Estimated by a model fitted to DFT

4H-SiC, Cl_C-Co_i complex | ML-predicted HSE06 (remark: shallow levels aren't counted) | +2/+1 ionization level above the VBM: 2.18 eV
o-HfO2 (space group Pca21), substitutional Re on the Hf site paired with the Li interstitial at nearest-neighbour distance | estimated HSE06 | binding energy associated with Re_Hf(-2) + Li_i(+1) → Re_Hf–Li_i(-1): 0.9 eV
sapphire (Al2O3), Cl at an interstitial site in the first coordination shell of Ga substituting for Al | ML-HSE06 | binding energy at E_F = mid-gap: 0.21 eV